Surrogate-model predictions for known or invented materials.

BaSm2Sc2O7 (P42/mnm) by ML-r²SCAN -> effective mass of a hole (m*_h) 4 m0
BPH (R3m) by ML-r²SCAN -> effective mass of a hole (m*_h) 0.6 m0
ScCuRe6Br7Cl21 (C2/m) by ML-r2SCAN+rVV10 -> effective mass of a hole (m*_h) 10 m0
BaBe3In2Cu6O10 (P-1) by ML-HSE06 with spin-orbit coupling where it matters, averaged at 300 K, over all directions -> average hole effective mass (HSE06) 5 m0
La2Mo3O12 (P-421m) by ML-r²SCAN -> effective mass of a hole (m*_h) 21 m0
C13H13AgN2O2S (P-1) by ML-r2SCAN+rVV10 -> effective mass of a hole (m*_h) 7 m0
Ni3Fe4W6O24 (P-1) by ML-r2SCAN+U -> effective mass of a hole (m*_h) 23 m0
ZnCd2HgTe4 (Pccn) by ML-r2SCAN+rVV10 -> effective mass of a hole (m*_h) 0.6 m0
Ag3BiCa2O6 (C2/m) by ML-HSE06 + SOC -> effective mass of a hole (m*_h) 1.7 m0
Na3SiH7 (C2/m) by ML-r²SCAN -> effective mass of a hole (m*_h) 1.6 m0
SrNi2TeO6 (R3) by ML-r2SCAN+U -> effective mass of a hole (m*_h) 11 m0
HgS2Cl (C2221) by ML-r2SCAN+rVV10 -> effective mass of a hole (m*_h) 2.2 m0
C18H30Cl2O2As2PtS2 (P-1) by ML-r2SCAN+rVV10 -> effective mass of a hole (m*_h) 14 m0
LaFe2GeBr4F6 (P21/c) by ML-r2SCAN+U -> effective mass of a hole (m*_h) 11 m0
SrMo2O5(SeO3)2 (Cmc21) by ML-r²SCAN -> effective mass of a hole (m*_h) 5 m0
LiCd2(SeO3)2(ONa) (P21/c) by ML-r²SCAN -> effective mass of a hole (m*_h) 6 m0
Sr10H20O4 (P-1) by ML-r2SCAN+rVV10 -> effective mass of a hole (m*_h) 3.0 m0
C6H6S6 (P21/c) by ML-r2SCAN+rVV10 -> effective mass of a hole (m*_h) 3.2 m0
Al5Si2BO13 (Pm) by ML-r²SCAN -> effective mass of a hole (m*_h) 7 m0
Ta3Mn6Al4Zn2FeO24 (P-1) by ML-r2SCAN+U -> effective mass of a hole (m*_h) 12 m0
BiGaO3 (Pnma) by ML-r²SCAN -> effective mass of a hole (m*_h) 1.6 m0
YMn3Tl3Cl13 (R3m) by ML-r2SCAN+rVV10 -> effective mass of a hole (m*_h) 6 m0
Ca3Ti3Zn3AsN7 (Pmn21) by ML-r²SCAN -> effective mass of a hole (m*_h) 1.0 m0
Cu3Ge2PSe3 (P-4) by ML-r²SCAN -> effective mass of a hole (m*_h) 0.5 m0
Cr2P3TeO12 (Cc) by ML-r2SCAN+U -> effective mass of a hole (m*_h) 13 m0
BaSc2S4 (Cmcm) by ML-r2SCAN+rVV10 -> effective mass of a hole (m*_h) 0.9 m0
KMnAlTe3As4 (P3m1) by ML-r2SCAN+rVV10 -> effective mass of a hole (m*_h) 1.0 m0
Sr3Sn2O7 (Cmc21) by ML-r²SCAN -> effective mass of a hole (m*_h) 7 m0
Bi3H26C23SN15 (P2) by ML-r2SCAN+rVV10 -> effective mass of a hole (m*_h) 4 m0
GaB4P5 (Imm2) by ML-r²SCAN -> effective mass of a hole (m*_h) 0.4 m0
BaInF5 (P212121) by ML-r²SCAN -> effective mass of a hole (m*_h) 16 m0
YInI6 (C2) by ML-r2SCAN+rVV10 -> effective mass of a hole (m*_h) 1.3 m0